Estimated by a model fitted to DFT

4H-SiC (P63mc), complex of a Ti_Si substitution and a K_i interstitial | estimated HSE06 | stabilization energy of the pair in Ti_Si(0) + K_i(+1) → Ti_Si–K_i(+1): 0.39 eV
Hf0.5Zr0.5O2 in hafnia's polar orthorhombic form, with Hf and Zr in alternate (001) planes, B_Zr-S_O complex | ML-HSE06 | neutral binding energy: 2.69 eV
C (Fd-3m), B_C-I_C complex | ML-estimated HSE06 | binding energy of the pair in charge state +1: 3.09 eV
2H-MoS2, beryllium atom at an interstitial site beside boron substituting for molybdenum | surrogate HSE06 | binding energy (attraction positive) for B_Mo(-2) + Be_i(+2) → B_Mo–Be_i(0): 2.68 eV
bixbyite In2O3 (Ia-3), beryllium on the indium site next to a Sr_In substitution | ML-estimated HSE06 (remark: shallow levels aren't counted) | transition level above valence band (0/-1): 1.52 eV
wurtzite ZnO, As_O substitution paired with magnesium on the zinc site | ML-estimated HSE06 (remark: shallow levels aren't counted) | +4/+3 charge-state transition energy above the VBM: 0.07 eV
MgO (Fm-3m), Ga_Mg-Nb_Mg pair | estimated HSE06 | binding energy of the complex formed via Ga_Mg(+1) + Nb_Mg(+1) → Ga_Mg–Nb_Mg(+2): -0.25 eV
La2O3 (P-3m1), interstitial Pd, q = +3, hexagonal | estimated r2SCAN | activation energy for migration: 1.62 eV
monoclinic HfO2 (P21/c), Li replacing a Hf atom beside Cd on the Hf site | ML-estimated HSE06 (remark: shallow levels aren't counted) | thermodynamic -1/-2 level above the valence band: 1.39 eV
ZB gallium(III) arsenide, substitutional O impurity at the As site complexed with vanadium in an interstitial position | surrogate hybrid DFT (HSE06) | binding energy (positive if they attract) (between neutral defects): 1.52 eV
monoclinic ZrO2, Na_Zr-H_i complex | estimated HSE06 | stabilization energy of the pair in Na_Zr(-3) + H_i(-1) → Na_Zr–H_i(-4): -0.26 eV
diamond-cubic Ge (Fd-3m), Ag substituting for Ge and Mg on the Ge sublattice side by side | surrogate HSE06 | binding energy (positive if they attract) (Ag_Ge(0) + Mg_Ge(-2) + h⁺ → Ag_Ge–Mg_Ge(-1)): 1.05 eV